Surrogate-model predictions

crystal & theory & remark & work of separation [J/m²] \\
\hline
Hf₃Te₂(001) (I4/mmm)/GaSb(110) (F4̄3m) interface & ML-estimated r2SCAN+rVV10 & this method failed a lab check: work of separation & 0.3 \\
YPt₂(110) (Fd3̄m)/ErMg(110) (Pm3̄m) interface & ML-estimated r2SCAN+rVV10 & - & 3.4 \\
BaCl₂(100) (Pnma)/SiO₂(001) (I4̄2d) interface & ML-estimated r2SCAN+rVV10 & - & 1.5 \\
Nb₂Se(001) (C2/m)/Au(111) (Fm3̄m) interface & ML-estimated r2SCAN+rVV10 & - & 1.4 \\
Cr(100) (Im3̄m)/PdCoO₂(011̄5) (R3̄m) interface & ML-estimated r2SCAN+rVV10 & - & 4 \\
CoPt(100) (P4/mmm)/Y₃Ge₅(001) (Fdd2) interface & ML-estimated r2SCAN+rVV10 & - & 3.3 \\
ZrRu(111) (Pm3̄m)/LaS(100) (Fm3̄m) interface & ML-estimated r2SCAN+rVV10 & - & 2.6 \\
Ti₆Ge₅(110) (Ibam)/Ta₄AlC₃(0001) (P6₃/mmc) interface & ML-estimated r2SCAN+rVV10 & - & 4.4 \\
MoN(112̄0) (P6₃mc)/BiNbO₄(010) (Pnna) interface & ML-estimated r2SCAN+rVV10 & this method failed a lab check: work of separation & 1.9 \\
HfW₂(110) (Fd3̄m)/HoNiSb(110) (F4̄3m) interface & ML-estimated r2SCAN+rVV10 & this method failed a lab check: work of separation & 3.3 \\
TaN(112̄0) (P6̄m2)/ThRh₃(111) (Pm3̄m) interface & ML-estimated r2SCAN+rVV10 & - & 4.4 \\
Pm-3m LaSn3(100) on P-4m2 AlInP2(112) [zincblende (110)] & ML-estimated r2SCAN+rVV10 & this method failed a lab check: work of separation & 1.1 \\
ScNi₂(111) (Fd3̄m)/SrZrO₃(110) (Pm3̄m) interface & ML-estimated r2SCAN+rVV10 & this method failed a lab check: work of separation & 2 \\
NdScO₃(001) (Pnma)/Ga₂AsP(112) (P4̄m2) [zincblende (110)] interface & ML-estimated r2SCAN+rVV10 & - & 1.4 \\
Ir(111) on ZrSi(210) (FeB structure) & ML-estimated r2SCAN+rVV10 & this method has passed no lab check, and failed one on pairs that react & 4.3 \\
ScB₁₂(110) (Fm3̄m)/Ca₂PI(101̄4) (R3̄m) interface & ML-estimated r2SCAN+rVV10 & this method failed a lab check: work of separation & 1.6 \\
C(100) (Fd3̄m)/PdS(001) (P4₂/m) interface & ML-estimated r2SCAN+rVV10 & - & 2.1 \\
HfTe₂(0001) (P3̄m1)/RbDyO₂(101̄1) (R3̄m) interface & ML-estimated r2SCAN+rVV10 & this method failed a lab check: work of separation & 0.3 \\
NiGe(001) (Pnma)/BaZnF₄(010) (Cmc2₁) interface & ML-estimated r2SCAN+rVV10 & this method failed a lab check: work of separation & 0.4 \\
Fm-3m Rh(110) on Pbam Y4C5(110) & ML-estimated r2SCAN+rVV10 & - & 3.6 \\
RbTmS₂(0001) (R3̄m)/GdNbO₄(010) (C2/c) interface & ML-estimated r2SCAN+rVV10 & - & 0.3 \\
W(100) (Pm3̄n)/LuRh₂(100) (Fd3̄m) interface & ML-estimated r2SCAN+rVV10 & - & 5.9 \\
Pm-3m TiIr3(111) on P4/mcc NbTe4(111) & ML-estimated r2SCAN+rVV10 & - & 2.7 \\
Pm-3m PrMg(110) on P-3m1 ZrS2(0001) & ML-estimated r2SCAN+rVV10 & this method failed a lab check: work of separation & 1.7 \\
NdPt₂(110) (Fd3̄m)/Ti₂O(011̄1) (P3̄m1) interface & ML-estimated r2SCAN+rVV10 & - & 3.1 \\
Cs₂GeF₆(111) (Fm3̄m)/SrN₂O₆(111) (Pa3̄) interface & ML-estimated r2SCAN+rVV10 & - & 0.2 \\
Sr₂SnS₄(100) (Ama2)/Cs₂PtCl₆(100) (Fm3̄m) interface & ML-estimated r2SCAN+rVV10 & - & 0.3 \\
Mg₂Ge(110) (Fm3̄m)/RbCl(100) (Fm3̄m) interface & ML-estimated r2SCAN+rVV10 & - & 0.3 \\
CuZn(110) on SnO2(100) (rutile structure) & ML-estimated r2SCAN+rVV10 & this method failed a lab check: a work of adhesion's change between two substrates & 1.2 \\
I-4 Cu2ZnGeTe4(001) on P4/nmm PrOI(001) & ML-estimated r2SCAN+rVV10 & - & 0.3 \\
TaMoN(001) (P4/nmm)/Pb(111) (Fm3̄m) interface & ML-estimated r2SCAN+rVV10 & - & 1.1 \\
Li(110) on top of N-terminated TaN(0001) (tungsten carbide type) & ML-estimated r2SCAN+rVV10 & this method has passed no lab check, and failed one on pairs that react & 4.1 \\